Estimates from a network trained on simulations for real and hypothetical materials:

Ca2Ac2Te9Pb4 (space group P1)
functional: ML-r2SCAN+rVV10 shifted to the HSE06 gap
estimated onset above band gap: 0.305 eV

Mo2F7 (space group Pc)
functional: ML-r2SCAN+U shifted to the HSE06 gap
estimated onset above band gap: 0.094 eV

Bi2LaK3S6 (space group C2/m)
functional: ML-r2SCAN+rVV10 shifted to the HSE06 gap
estimated onset above band gap: 0.341 eV

Mg2SnAs2 (space group Ibam)
functional: ML-r2SCAN shifted to the HSE06 gap
estimated onset above band gap: 0.424 eV

CsBiP2SeO6 (space group C2)
functional: ML-r2SCAN+rVV10 shifted to the HSE06 gap
estimated onset above band gap: 0.121 eV

AlCs2TeSe (space group Imm2)
functional: ML-r2SCAN+rVV10 shifted to the HSE06 gap
estimated onset above band gap: 0.410 eV

Ca3MnCl8 (space group R-3m)
functional: ML-r2SCAN+U+rVV10 shifted to the HSE06 gap
estimated onset above band gap: 0.689 eV

RbScGa2GeS6 (space group P-1)
functional: ML-r2SCAN+rVV10 shifted to the HSE06 gap
estimated onset above band gap: 0.184 eV

AuCdRb2Br6 (space group Pmmm)
functional: ML-r2SCAN+rVV10 shifted to the HSE06 gap
estimated onset above band gap: 0.121 eV

CuK6Si2O8 (space group P-1)
functional: ML-r2SCAN shifted to the HSE06 gap
estimated onset above band gap: 0.277 eV

C14H14GdI2O5 (space group P-1)
functional: ML-r2SCAN+rVV10 shifted to the HSE06 gap
estimated onset above band gap: 0.071 eV

AgGa2P4O14 (space group P-1)
functional: ML-r2SCAN+U shifted to the HSE06 gap
estimated onset above band gap: 0.067 eV

AlSr2S3F (space group P4/nmm)
functional: ML-r2SCAN+rVV10 shifted to the HSE06 gap
estimated onset above band gap: 0.900 eV

Sr5In4Fe6S20 (space group Cmc21)
functional: ML-r2SCAN+U shifted to the HSE06 gap
estimated onset above band gap: 0.174 eV

La2H4O (space group R-3m)
functional: ML-r2SCAN shifted to the HSE06 gap
estimated onset above band gap: 0.379 eV

CoLa2SO6 (space group R-3)
functional: ML-r2SCAN+U shifted to the HSE06 gap
estimated onset above band gap: 0.321 eV